Estimates, from a fitted model

ML-estimated fundamental gap [electronvolts]:
PtGeO3: 2.54
tungsten molybdenum oxide (W0.8Mo0.2O2): 0.98
Ba0.8Cs0.2SF: 2.76
Cd3O2S: 1.83
V4HgO8: 0.80
ordered Zn0.5Hg0.5S: 1.71
K5Li6B11O22: 6.64
lithium sodium zinc phosphide (Li0.2Na0.8ZnP): 1.86
Te0.18Se0.82: 1.47
C2/c Ga2GeO6H2: 4.94
silver aluminum cadmium oxide (AgAlCd2O4): 2.17
GdSe0.97Te0.03Cl: 2.56
silver titanium oxide (Ag2.44Ti0.56O4): 1.20
La2CsCdSbSe6: 1.92
ZnSiH2O4: 6.08
Ba8Ge4S15: 3.17
SrBi2O4: 3.06
Cu3VS3.89Se0.11: 1.36
rubidium potassium samarium oxide (Rb0.96K0.04SmO2): 4.95
Li2AgP: 1.32
CdTlAs3S6: 2.02
KH3Mo2S6: 1.88
bismuth indium selenide (Bi1.86In0.14Se3): 0.60
I41/acd EuLiGeS4: 1.93